| compound | symmetry | system | functional | remark | result |
|---|---|---|---|---|---|
| LaRbTe2O8 | C2/c | - | ML-HSE | - | electronic permittivity 3.31 |
| apatite-type Ba5P3O12Cl | - | - | ML-r²SCAN | without LO-TO splitting | top optical phonon 1076 cm-1 |
| Mg2SiO4 | R-3 | - | ML-r²SCAN | - | electronic permittivity 2.47 |
| ZnNaPO4 | P2_1/c | - | ML-r²SCAN | - | predicted band gap 4.63 eV |
| Cu4Sc2YGe2Si2 | Immm | - | ML-r²SCAN | - | bulk modulus 119 GPa |
| Nb2Ra3O8 | R-3m | - | ML-GGA-PBEsol | - | energy of formation -2.91 eV/atom |
| Os2ScSiC | Cmcm | (112) surface plane | an ML model of the study of adsorption in HSE06+D4 (starting from r2SCAN's structures) | - | adsorption energy of H by HSE06+D4 -1.03 eV |
| BiNbO4 | P-1 | (1-10) surface | ML-r²SCAN | - | surface energy 0.69 J/m2 |
| La3Ni2 | C2/m | - | ML-r²SCAN | - | plasma frequency 2.63 eV |
| BeGeN2 | P-4m2 | - | ML-r²SCAN | - | shear modulus 158 GPa |
| GaMgTbLa | P-62m | - | ML-GGA-PBEsol | - | bulk modulus 49.8 GPa |
| Sn3LaH4S2 | P-42m | - | ML-r²SCAN | - | phonon-limited resistivity at 300 K 48 μΩ cm |
| Mg5ZnO6 | C2/m | (111) surface, from the bulk band edges | ML-HSE | - | ionization energy 5.88 eV |
| ZrW2 | P-31m | - | ML-r²SCAN | - | mean linear thermal expansion at 300 K 5.0 ppm/K |
| Zr3La2N2O3 | P1 | - | ML-r²SCAN | - | shear modulus 91 GPa |
| In0.125Al0.6875Ga0.1875N/Al0.5Ga0.5N on AlN(10−10) | - | - | ML-HSE06+SOC | this method failed a lab check | electron barrier from the first layer into the second 0.27 eV |